Crystal, Symmetry, Case, Theory, Result
rhombohedral AuCe8H48La7Ta8, R3m, -, ML-r²SCAN, magnetization 0.078 T
LaGa2Al4Si, P4/nmm, -, ML-r²SCAN, reflectivity (650 nm) 60.8 %
orthorhombic Ge2MnNbNd, Pma2, -, ML-r²SCAN, reflectivity (550 nm) 48.2 %
monoclinic GaI4InK2, P2/m, -, ML-r²SCAN+rVV10 shifted to the HSE06 gap, "E_onset (direct absorption, α = 1/μm) 3.30 eV"
Ba2Cu6GaAl, R-3m, -, ML-r²SCAN, interband contribution to ε_2 at 0.75 eV 56
Cd2In6Sn9Pd3Ru6, Cmmm, -, ML-r²SCAN, minimum plasma frequency 2.05 eV
monoclinic GeIn5, C2/m, -, ML-r²SCAN, transverse sound velocity 1.200 km/s
orthorhombic FMgO, Imma, at a temperature of 300 K, ML-r²SCAN+U, median lifetime of heat-carrying phonons 4.7 ps
Fm-3m Co2FeGa(111) on P63/mmc Hf2S(0001), -, -, ML-r²SCAN+rVV10, shortest interatomic distance across the interface 2.40 Å
monoclinic MoNbRh4, Cm, -, ML-r²SCAN, mean acoustic wave velocity 3.63 km/s
Ti(0001) on VB(101) (CrB structure), -, -, ML-r²SCAN+rVV10, interfacial separation 1.58 Å
BaHfCu4Ga2, P4/mmm, -, ML-r²SCAN, θ_Debye 238 K
orthorhombic Au6PdSn, Amm2, -, ML-r²SCAN, hyperbolic bandwidth 0.000 eV
orthorhombic CaPdPt4, Cmmm, -, ML-r²SCAN, ε_2 at 633 nm 21.9
orthorhombic BaCa2GaGe2Rh4, Pmmm, -, ML-r²SCAN, interband contribution to ε_2 at 1.5 eV 20.2
tetragonal GaSb2Ti5, I4/mcm, -, ML-r²SCAN, heat of formation with spin-orbit effects included -0.60 eV per atom